## barium pyroborate/4H-SiC interface
ML-r2SCAN with hybrid band edges results
remark: a learned potential made the glass; this method failed a lab check
electron injection barrier: 0.58 eV

## Sc4Ag2Ga in No. 166
ML-DFT-r2SCAN results
estimated band-gap energy: 0.00 eV